Every entry in this file is a machine-learned estimate of what the listed functional would return, not a calculated or measured result. Some random noise has been added.

ML-r2SCAN predicts the interfacial dopant segregation energy for an interstitial Pd atom at the interface of SiGe(001) with an overlayer of Yb3Ge5 (remark: an idealized interface) to be -2.4 eV.
Note on a complex of one Zn atom in an interstitial position and one Te atom in place of a host O atom at nearest-neighbour separation in Ga2O3: complex binding energy (sum of the two neutral formation energies minus that of the neutral pair) with ML-HSE06 is about -0.8 eV.
When an interstitial Al atom where BaGe6 meets Si(001) (remark: an idealized interface) is treated with ML-r2SCAN, the segregation energy per dopant atom is -2.69 eV.
ML-HSE06 predicts the binding energy for S at a site normally held by Se directly beside W at a site normally held by Zn in zinc-blende ZnSe (remark: all defects neutral) to be 0.4 eV.
The ML-r2SCAN+rVV10 functional places the relaxed work of separation (cost per unit area of detaching the film, with the impurity on the more favourable face) for Ru(0001)/HfO2(001) (baddeleyite structure) with 2.5 atoms of B per square nanometre between film and substrate (remark: this method failed a lab check: a work of adhesion's change between two substrates) at about 1.8 J/m².
For the nearest-neighbour pair of an interstitial W atom and interstitial Zr in 4H-SiC, we find the ML-HSE06 defect binding energy (pair and separate parts all uncharged, positive means bound) to be 3.4 eV.
In the ML-r2SCAN description of the NiAl(110)/W5Si3-type Mo5Si3(101) boundary decorated with C at a coverage of 3/4 ML (remark: not checked against measurements), the relaxed separation work (lower of the values for leaving the impurity on the film or on the substrate) is 2.21 J/m².
Estimated work of separation (relaxed, with the impurity staying on whichever surface gives the lower energy) for corundum-type Ga2O3(11-20) covered first with N at 0.82 monolayer coverage and then with Rh(001) (remark: not checked against measurements) (ML-r2SCAN): about 0.3 J/m².
The predicted dopant segregation energy (positive if the dopant prefers the semiconductor interior to every interface site) for a single Mo interstitial at the buried interface of TiCu (relaxed from COD 1524654)-covered Ge(001) (remark: an idealized interface), using ML-r2SCAN, is -3.5 eV.
ML-r2SCAN+rVV10 puts the relaxed interfacial work of separation for a layer of Ir(111) on a substrate of baddeleyite-type ZrO2(001) with H at an areal density of 12.4 nm^-2 sandwiched between them (remark: this method failed a lab check: a work of adhesion's change between two substrates) at 0.80 J/m2.
Property: defect-pair binding energy (all species neutral, positive for attraction); system: substitutional Na on the Ge site adjacent to one S atom in place of a host Si atom in SiGe, ordered as zinc blende (the real alloy is random); ML-HSE06 value: 3.1 eV.
Density functional theory with ML-HSE06 puts the complex binding energy (sum of the two neutral formation energies minus that of the neutral pair) for the nearest-neighbour pair of Cl at a site normally held by N and the Cu interstitial in bulk hexagonal BN at 3.03 eV.
Next is one Se atom in place of a host Si atom at the interface that Si(111) forms with Ni3Ge (Cu3Au type) (remark: an idealized interface), where ML-r2SCAN puts the segregation energy (minimum dopant energy over interface sites minus its energy within the semiconductor) at about -1.48 eV.
[ML-r2SCAN] The work of separation (relaxed, with the impurity staying on whichever surface gives the lower energy) for an interface holding S at 2/3 monolayer coverage between Cu(001) and Si2N2O(010) (sinoite structure) (remark: not checked against measurements) is about 0.3 J/m2.
